Estimates for ideal, clean interfaces

crystal & theory & remark & work of separation [J/m²] \\
\hline
Al(111) in contact with MnP-structured PdSi(011) & ML-predicted r²SCAN+rVV10 & this method has passed no lab check, and failed one on pairs that react & 2.1 \\